# A fitted model's guesses (not simulated directly)

Task: estimate the ML-DFT (r2SCAN) result for ZrNbV4 [F-43m].
Answer: mean interband ε2 from 800 to 2500 nm 47.5